Neural-network predictions for materials that may not exist (not simulated directly).

Calculations on Sr4Al12ZnPdAu2 [R-3m] with ML-r²SCAN yield a resistivity × MFP along the best axis of 22 ×10⁻¹⁶ Ω m².

Calculations on BiLiO2 [R-3m, #166] with ML-r²SCAN yield a r²SCAN energy gap without spin-orbit interaction of 1.8 eV.